ML estimates:

We ran ML-r2SCAN on a (100) slab of tetragonal Cs<sub>2</sub>PdSi<sub>5</sub>Se<sub>4</sub>S<sub>8</sub> [I4/mcm] and found that its E<sub>surf</sub> is 0.06 J m-2. We ran ML-r2SCAN on the (111) surface of Li3CdOF3 [P4/mmm] and found that its E<sub>surf</sub> is 0.56 J m-2. We ran ML-r2SCAN+rVV10 on a (110) slab of tetragonal AgTe<sub>2</sub>Se [I4/mmm] and found that its E<sub>surf</sub> is 0.38 J m-2. We ran ML-r2SCAN on a (102) slab of tetragonal HfZr<sub>2</sub>Pd [P4/nmm] and found that its E<sub>surf</sub> is 1.77 J m-2.